| formula | theory | γ_int [J/m^2] |
|---|---|---|
| Nb3Pb on 4H-SiC(000-1) | ML-r2SCAN | 1.36 |
| Nb5Si3 on BP(110) | ML-r2SCAN | 1.90 |
| interface between Eu and ZnO(000-1) | ML-r2SCAN | -5.60 |
| TaNi2 on BAs(001) | ML-r2SCAN | 1.20 |
| interface between LaPd3 and GaN(0001) | ML-r2SCAN | 1.18 |
| interface between PtSi and 3C-SiC(110) | ML-r2SCAN | 1.68 |
| interface between TiB and AlSb(001) | ML-r2SCAN | 1.47 |
| PdBi2 on Si(111) | ML-r2SCAN | 0.41 |
| interface between Yb and InGaAs2(110) | ML-r2SCAN | -2.95 |
| PtBi on AlN(10-10) | ML-r2SCAN | 2.16 |
| interface between V3Pt and GaAs(001) | ML-r2SCAN | 1.02 |
| Ti4P3 on ZnO(000-1) | ML-r2SCAN | -2.10 |
| interface between Gd5Si3 and GaP(001) | ML-r2SCAN | -0.92 |
| LaC2 on CdZnTe2(001) | ML-r2SCAN | -0.77 |
| interface between CaAl2 and Si(111), with Al segregated at the interface | ML-r2SCAN | 0.44 |
| interface between Ru and ZnTe(110) | ML-r2SCAN | 1.71 |